Estimates, from a fitted model

Columns: ML-estimated low-frequency dielectric constant; ML-estimated volume modulus [GPa]; ML-estimated volume per atom [Å³]; ML-estimated band gap [electron volts]; ML-estimated formation energy [eV/atom]
Mo2 O10 Sm1 Ta1 Ti1: 29.7 150 12.16 1.21 -2.85
La₁.₂Ba₂.₅₅Sr₀.₁₅IrO₇.₃₅ (R3̄m, no. 166): 22.6 110 15.83 1.06 -2.64
Ga2Se0.08Te2.92: 13.6 32 30.9 1.11 -0.56
Gd1 Ge1 Nb1 O6: 20.1 160 12.20 4.18 -2.92
AgBiMoTeO8 (I41/a): 23.2 90 13.58 2.58 -1.31
Ca₃Si₀.₃Ge₀.₇O: 27.7 67 21.3 0.82 -1.70
CdSiSb2: 15.2 56 29.2 0.99 -0.03
ScBi(NO4)2: 18.2 52 12.72 3.47 -1.14